Estimates for ideal, clean interfaces

| Crystal | Method | Remark | Result |
|---|---|---|---|
| F-43m CuI(110) on I4/mmm Rb2HgO2(101) | estimated r2SCAN+rVV10 | - | work of separation (WoS) 0.21 J/m² |
| CuPd(110) in contact with Mo2C(111) | estimated r2SCAN+rVV10 | this method has passed no lab check, and failed one on pairs that react | interfacial cleavage energy 3.53 J/m² |